ML estimates for possibly hypothetical materials (not calculations)

Crystal; Theory; Remark; n-type Schottky barrier height [eV]
hexagonal Ti(0001)/cubic CaCl₂(111) interface; ML-r2SCAN+rVV10 with HSE06 band edges; this method failed a lab check; 1.57